Estimates, from a fitted model

For each compound: ML-estimated fundamental band gap [eV]; ML-estimated Debye characteristic temperature [K]; ML-estimated melting temperature T_m [K]; ML-estimated volume per atom V₀ [Å³]; ML-estimated bulk modulus [GPa]
yttrium molybdenum nitride YMoN$_3$: 1.75 421 1732 13.8 90
cesium europium iodide CsEuI$_3$: 2.67 110 933 48 14
Zn$_{0.98}$Pt$_{0.02}$GaInS$_4$: 3.12 289 1391 22 48
barium zirconium iron oxide BaZr$_{0.98}$Fe$_{0.02}$O$_3$: 3.97 538 2803 14.6 160
cerium lead sulfide Ce$_2$PbS$_5$: 1.53 251 1629 24 62
orthorhombic Zn$_{0.25}$Mn$_{0.75}$GeN$_2$ (Pna2$_1$): 2.63 539 1621 12.0 160
cubic Ba$_2$GeSe$_3$ (Fm-3m): 2.01 198 1391 32 36
SrTa2As2O11: 3.81 369 1611 14.5 65
thallium potassium selenide Tl$_{1.9}$K$_{0.1}$Se: 0.66 102 770 31 19
BBiSe$_2$O: 1.35 175 891 21 32
strontium copper tin oxide SrCu$_2$SnO$_4$: 1.89 327 1448 14.5 90
strontium indium selenide Sr$_5$In$_2$Se$_8$: 2.33 213 1467 28 41
Cu0.0085Li0.0015Bi2SeS2: 0.62 185 990 27 43
Cs0.05K0.95YbS2: 2.77 261 1651 25 50
lanthanum europium tin sulfide LaEuSnS$_4$: 1.53 255 1480 24 58
hafnium thallium sulfide HfTlS$_2$: 1.37 174 1494 23 53
Ga0.65Sb1.35Te0.06: 0.59 230 802 28 48
EuFeGeS$_4$: 1.82 265 1275 22 44
La$_{10}$Si$_3$O$_{21}$: 5.62 395 2302 15.2 120
rhombohedral potassium lutetium erbium sulfide KLu$_{0.98}$Er$_{0.02}$S$_2$ (R-3m): 4.03 287 1925 25 50
copper iron gallium oxide CuFe$_{0.83}$Ga$_{0.17}$O$_2$: 1.52 419 1491 11.3 150
GaBiS3: 1.83 217 1051 24 36
Si0.98Zr0.02O2: 8.07 590 1553 13.3 42
CuC$_2$(ON)$_2$: 2.26 260 511 13.2 16